# Approximate values from a learned model for possibly hypothetical materials (not first-principles results)

a-Si15Sb23Se62 (at.%) by ML-r2SCAN+D3 (remark: a learned potential made the glass) -> formation energy -0.29 eV/atom
intermetallic YCu5Pd9 (P63/mmc) by ML-DFT-r2SCAN -> resistivity at 300 K 14.5 μΩ cm
PbO2(001) (I4/mmm) covered by ZrW2(100) by ML-r2SCAN+rVV10 (remark: this method failed a lab check) -> work of separation 6.57 J/m²
intermetallic NiPd2Lu9 (P-1) by ML-DFT-r2SCAN -> plasma frequency 1.78 eV
GaN covered by Al0.5Er0.5O0.91N0.39 by ML-r2SCAN with hybrid band edges (remark: a learned potential made the glass; this method failed a lab check; 4f levels left out) -> electron barrier 1.39 eV
AlZn8Ag4Ir3 (Cm) by ML-DFT-r2SCAN -> predicted band gap 0.00 eV
LiTa3O8(010)/Ag2SiO3(001) interface by ML-r2SCAN+rVV10 with HSE06 band edges -> valence offset (film less substrate) -1.51 eV
graphite/1L-ZrS3 by ML-r2SCAN+rVV10 with HSE06 band edges (remark: this method failed a lab check) -> electron barrier 0.16 eV